Estimates, from a fitted model

For each compound: ML-estimated band gap [electron volts]; ML-estimated Debye temperature [K]
Ba0.2Sr0.8O = 4.9, 382
Na2In2SiO6 = 4.0, 420
Rb0.68Cs0.32SbO2 = 3.1, 183
HfTi2Se6 = 0.18, 215
Na2InLuSiS6 = 3.3, 248
In0.66Ga0.34As = 0.62, 265
Na0.485Li0.015GePb1.75S4 = 2.1, 196
Fe0.17ZrSe1.75O0.25 = 0.55, 248
AlBiCl4 = 2.7, 146
Li0.6Ag0.4InSe2 = 1.8, 199
LiEuTeSe4 = 1.0, 180
Y0.98Eu0.01Tb0.01Al0.87Sc0.13O3 = 6.6, 672
ZnSiAg2Te4 = 1.6, 179
Al0.03Na0.97FeW2O8 = 2.3, 357
BaZnSe2 = 2.7, 226
VOsS = 0.43, 390
NaPr0.9Tb0.1TiO4 = 3.9, 476
Ag6Cd5Ge3S13Se = 2.1, 213
Nd1.9Bi0.1Hf2O7 = 4.5, 447
BaMgGeTe4 = 1.1, 163
Ga0.16In1.84CuSe4 = 1.1, 203
KCdCl2.9F0.1 = 5.1, 208
Si0.99Sn0.01P = 1.9, 356
Rb15Y3Mn2Se14 = 2.5, 161